Output of a DFT surrogate for known or invented materials.

Compound, Space group, System, Functional, Remark, Result
Ir (001)/ScN (001) (rock salt type) interface, -, -, ML-r2SCAN+rVV10 with HSE06 band edges, -, electron barrier 0.1 eV
"P-3m1 PtSe2(0001) on F-43m SiC(111)A, fit 2", -, -, ML-r2SCAN+rVV10, this method failed a lab check, work of separation 1.3 J/m²
a-TiAsTe (atomic ratio Ti:As:Te = 22:40:38), -, -, ML-r2SCAN, a learned potential made the glass, static dielectric constant 24
AgCo(SeO₃)₂, "Pnma, #62", -, ML-r2SCAN+U, -, hole mass 5 m_e
Ta(CN2)N, P42/m, -, ML-r2SCAN+rVV10, -, hole mass 1.0 m_e
"a-Ta–Ti–Hf–O (26.3 at.% Ta, 1.4 at.% Ti, 1.2 at.% Hf and 71.1 at.% O)", -, -, ML-r2SCAN+rVV10, a learned potential made the glass, formation energy -3.1 eV/atom
lithium plutonium oxide Li₄PuO₃, "Pm3̄m, #221", -, ML-r2SCAN, -, bulk modulus 96 GPa
GaSb, P63mc, Si on Ga's site, ML-r2SCAN+rVV10 with HSE06 band edges, further charges may be stable, transition level above valence band (+1/0) 0.7 eV
AgTlNd₄Ta₂W₄O₂₄, "P2, #3", -, ML-PBE0, without LO-TO splitting, highest zone-center phonon frequency 944 cm-1
amorphous Ta₀.₈Ti₀.₂O₂.₄/Ge, -, -, ML-r2SCAN with hybrid band edges, a learned potential made the glass; this method failed a lab check, electron barrier 1.5 eV
LiIn4AlSe3S5, R3m, (11-23) surface, ML-r2SCAN+rVV10, -, surface energy 0.5 J/m2
monoclinic Ta₆S (001)/trigonal Mg₄Ta₂O₉ (0001) stack, -, -, ML-r2SCAN+rVV10, this method failed a lab check, work of separation 1.9 J/m²